Estimates, from a fitted model

ML-estimated Debye θ [K]
VBi3Pd: 115
PrLi0.93Ga0.07Ge: 307
Al0.83Si0.17B3: 944
Mn2.66Rh5B1.8Si0.2 (space group P4/mbm): 362
TiNbPd: 304
CeRuP: 284
Pr2P2.6As0.4Au: 277
Ag6Ca2P5: 230
ZnNiS2: 317
Rb7TaP4 (space group Pmn2_1, #31): 151
K3Ni: 117
LaCdAl2: 305
CeSbPt: 225
Cs2La3: 95.2
Ce0.75Pr0.25RuFeAl10: 436
SmCu4Au: 267
K0.57Cs0.38Ni1.86S2: 229
Ni3BAu: 308
N3In11: 199
Ba0.75Mg2.25Bi0.4975Sb1.4925Te0.01: 233
HfZnAl: 372
Ba0.8Sr0.2Pb3: 130
Co1.15Ru0.1Ge: 426
CaCo3C: 403